C7H9NO6S (P-1) by ML-r2SCAN+rVV10 => mean electron mass 5.7 electron masses